Properties predicted by machine learning (not simulated directly)

We ran ML-r2SCAN with HSE06 band edges on Mn on Sc's site in ScGa3N4 in Cm (in the growth that favours it most) (remark: further charges may be stable) and found that its formation energy with Fermi level in mid gap is -0.18 eV.

We ran ML-r2SCAN+rVV10 with HSE06 band edges on cubic CaO(100) grown on orthorhombic AlInN<sub>2</sub>(100) [wurtzite (11-20)] and found that its valence offset (film less substrate) is -1.61 eV.